Estimates from a network trained on simulations for materials that may not exist

We ran ML-HSE on rhombohedral Cs3AuTe2 (R-3c, #167) and found that its electronic permittivity is 3.74.